Machine-learning estimates, not calculations

ML-r²SCAN gives Be_i diffusion in zincblende ZnTe (2+ charge state) a migration barrier of 0.55 eV.
ML-estimated HSE predicts that Al-site Sc complexed with O-site Si (Sc_Al–Si_O) in corundum (Al2O3) (remark: shallow levels aren't counted) has a trap level Et − Ev (+/0) of 3.26 eV.
ML-estimated HSE gives B on Zn's site next to interstitial Ni in zinc-blende ZnS [F-43m] (remark: shallow levels aren't counted) a trap level Et − Ev (3+/2+) of 0.29 eV.
estimated r²SCAN predicts that Ta_i diffusion in β-Ga2O3 (2+ charge state) has a migration barrier of 1.22 eV.
ML-estimated HSE gives the Li interstitial complexed with the Li interstitial (Li_i–Li_i) in diamond cubic Si [Fd-3m] a binding energy (energy cost of separating the pair) for (Li_i–Li_i)•• formed from Li_i• + Li_i• of -0.39 eV.
ML-estimated HSE gives S-site As complexed with Mo-site Ti (As_S–Ti_Mo) in 2H-MoS2 (remark: shallow levels aren't counted) a trap depth Ec − Et (2−/3−) of 0 eV.
ML-HSE predicts that F on O's site next to Na on Sn's site in rutile SnO2 [P42/mnm] (remark: shallow levels aren't counted) has a trap depth Ec − Et (2+/+) of 2.78 eV.
ML-HSE predicts that Au_i diffusion in rhombohedral TaLiO3 (3+ charge state) has a migration barrier of 2.28 eV.